Q: What does ML-HSE06 give for BaHf2O5 (Pc, monoclinic)?
A: The static relative permittivity is 26.0.

Task: estimate the ML model of a dielectric-dependent hybrid with spin–orbit coupling result for the Sr0.5Pb0.5Sn0.75Ti0.25O3/Ba0.5Ca0.5HfO3 heterojunction, strained to Ca0.5Pb0.5SnO3 (001) (remark: this method failed a lab check).
Answer: VBO (Sr0.5Pb0.5Sn0.75Ti0.25O3 − Ba0.5Ca0.5HfO3) 1.09 eV

Q: What does ML-r2SCAN+U give for LaWO4 (C2/c, monoclinic) (remark: without LO-TO splitting)?
A: The ω_max(Γ) is 810 cm^-1.

Q: What does ML-r2SCAN with HSE06 band edges give for substitutional manganese on the titanium site (Mn_Ti) in Sr2Ti3O8 (C2/m, monoclinic) (in the growth that favours it most) (remark: further charges may be stable)?
A: The formation energy with the Fermi level at midgap is 0.11 eV.

Q: What does ML-r2SCAN+rVV10 give for glassy Se0.61As0.21Ge0.18 (remark: a learned potential made the glass)?
A: The density is 4.24 g/cm³.

Task: estimate the ML-r2SCAN result for Ti8In3Ag (P4/mmm).
Answer: shear elastic modulus 53 GPa

Task: estimate the ML-r2SCAN result for Sc3BiSbPd3 (I4/mmm, tetragonal).
Answer: incompressibility 98 GPa

Q: What does ML-r2SCAN with HSE06's shift give for glassy Nb0.63Sr0.23Si0.14O2.08 (remark: a learned potential made the glass; this method failed a lab check)?
A: The predicted band gap energy by the Tauc method is 4.41 eV.

Task: estimate the ML model of a dielectric-dependent hybrid with spin–orbit coupling result for the PbTiO3/LaSc0.25Y0.75O3 heterojunction, strained to PbHfO3 (001) (remark: this method failed a lab check).
Answer: CBO (LaSc0.25Y0.75O3 − PbTiO3) 3.34 eV

Task: estimate the ML-r2SCAN result for a (021)-oriented surface of Al9Si2O16(BO3) (Cm, monoclinic) (from the bulk band edges).
Answer: ionisation energy 8.48 eV

Task: estimate the ML-r2SCAN result for the (2-10) surface of Sr2Ca2LuAlFe2O10 (P1).
Answer: surface energy per unit area 1.28 J m⁻²

Q: What does ML-r2SCAN give for Mo2N3 (11-20) (P6322, hexagonal)?
A: The E_vac − E_F is 4.83 eV.

Q: What does ML-r2SCAN+rVV10 with HSE06 band edges give for I4/mmm Bi2O2Se (112) covered by C2/c Ta2O5 (110)?
A: The VBO (Ta2O5 − Bi2O2Se) is -1.72 eV.

Task: estimate the ML-r2SCAN result for BaLa2SnO5 (P4/mbm, tetragonal).
Answer: static relative permittivity 39.7

Q: What does ML-r2SCAN+rVV10 give for TiSiTe in bilayer form (remark: this method failed a lab check)?
A: The energy per unit area required to separate the layers is 0.459 J m⁻².

Q: What does ML-HSE06 give for Sr7Mg24NbS32 (Cm, monoclinic)?
A: The predicted electronic band gap is 1.76 eV.

Task: estimate the ML-r2SCAN result for Ru2GeSb (Cc, monoclinic).
Answer: predicted electronic band gap 0.00 eV

Q: What does ML-r2SCAN give for glassy Si0.47Y0.35Ta0.1Ti0.08O1.87 (remark: a learned potential made the glass)?
A: The predicted E_g including tail states is 3.53 eV.

Q: What does ML-r2SCAN+rVV10 give for glassy Ba0.34Ta0.33Al0.33O1.66 (remark: a learned potential made the glass)?
A: The elastic modulus is 65 GPa.

Q: What does ML-r2SCAN+rVV10 give for glassy hafnium aluminum oxynitride (Al/(Hf+Al) = 0.25, N/(N+O) = 0.35) (remark: a learned potential made the glass)?
A: The density is 8.65 g/cm³.

Q: What does ML-r2SCAN with HSE06 band edges give for NiGe in contact with AlN (10-10) (remark: this method failed a lab check)?
A: The electron Schottky barrier is 2.77 eV.

Task: estimate the ML-r2SCAN+rVV10 with HSE06 band edges result for Pnnm RuAs2 (010) covered by Pnma CaTiO3 (001), fit 3.
Answer: VBO (CaTiO3 − RuAs2) -2.71 eV

Q: What does ML-r2SCAN with hybrid band edges give for a GaAlO3 gate dielectric on InP (remark: a learned potential made the glass; this method failed a lab check)?
A: The CBO (GaAlO3 − InP) is 1.43 eV.

Q: What does ML-r2SCAN give for Hf2ZrTl6O9 (211) (P-4m2, tetragonal)?
A: The surface energy per unit area is 0.38 J m⁻².

Q: What does ML-r2SCAN give for Bi in contact with GaN (0001)?
A: The interfacial energy γ is 1.40 J m⁻².

Q: What does ML-r2SCAN+rVV10 give for KSr7Bi3Te3 (R3, rhombohedral)?
A: The electron effective mass m* is 0.33 mₑ.

Q: What does ML-r2SCAN+rVV10 give for Mn2SiTe3Se8O4 (Pmmm, orthorhombic) (at 300 K)?
A: The isotope-pure lattice thermal conductivity (LTC) is 1.23 W/mK.

Task: estimate the ML-r2SCAN+U result for Na6SrHf2Ti6O20 (P-1, triclinic).
Answer: shear elastic modulus 61 GPa

Task: estimate the ML-r2SCAN result for the (001) surface of MgGe2O3 (P21/m).
Answer: surface energy per unit area 0.17 J m⁻²

Q: What does ML-r2SCAN give for the (101) surface of La7TiAl5Ni9 (Pnma)?
A: The E_vac − E_F is 2.73 eV.

Q: What does ML-HSE06, on the structure from r2SCAN give for RbY2MgNi2O7 (P-4n2, tetragonal)?
A: The optical dielectric constant ε_∞ calculated with HSE06 is 4.96.

Task: estimate the ML-PBE0 result for FrRbSiO3 (C2/m, monoclinic).
Answer: static relative permittivity 8.4